Task: estimate the ML-r²SCAN result for Al3Cu on amorphous ZrO2 with 4.5 O/nm² between them (remark: a learned potential made the glass; this method failed a lab check).
Answer: effective metal work function 3.56 eV

Q: What does ML-HSE06 give for MgSi8Te3Se14 [Pnma]?
A: The estimated E_gap is 2.46 eV.

Q: What does ML-r²SCAN give for LaCoIr [Imma]?
A: The Drude plasma frequency is 2.85 eV.

Q: What does ML-r²SCAN give for non-crystalline 47ZrO2–31GeO2–17MgO–5CaO (mol%) (remark: a learned potential made the glass)?
A: The low-frequency dielectric constant is 15.4.

Task: estimate the ML-r2SCAN+rVV10 result for PbI2 monolayer on a ZrC(100) electrode.
Answer: unrelaxed interfacial cleavage energy 0.30 J/m^2

Task: estimate the ML-r²SCAN result for the (310) surface of Sc4Rh3Ga intermetallic [Im-3m].
Answer: vacuum work function 3.43 eV

Q: What does ML-r²SCAN give for a dilute solid solution of scandium in tungsten (W) [Pm-3n]?
A: The solution energy relative to the elemental solute is 0.52 eV.

Task: estimate the ML-HSE06 result for Na2RuSnS4 [Pna21].
Answer: estimated E_gap 1.93 eV

Task: estimate the ML-HSE06 + SOC result for the In0.25Ga0.75As0.1875Sb0.8125–AlAs0.6875P0.3125 heterointerface grown on In0.5Al0.5As(001) (remark: this method failed a lab check).
Answer: valence band offset of In0.25Ga0.75As0.1875Sb0.8125 with respect to AlAs0.6875P0.3125 1.29 eV

Q: What does ML-r2SCAN+rVV10 give for the (001) surface of La2Pd2S5 (lanthanum palladium sulfide) [P4/n]?
A: The ionization potential is 5.66 eV.

Q: What does ML-RPBE give for the (001) surface of MnPt6Al intermetallic [P4/mmm]?
A: The carbon adsorption energy calculated with the RPBE functional is 2.23 eV.

Task: estimate the ML-r2SCAN+rVV10 result for amorphous Bi63In24Se7Zn6 oxide (remark: a learned potential made the glass).
Answer: E_form -1.43 eV per atom